ML-r2SCAN+rVV10 with HSE06 band edges gives strontium dialuminate (110) grown on cadmium telluride (100) a valence band offset of SrAl$_4$O$_7$ with respect to CdTe of -2.4 eV.